{"formula": "Co5GdZn6S12", "sg": "P2_1/m", "xc": "ML-hybrid DFT (HSE06)", "predicted VBM–CBM gap [eV]": 2.09}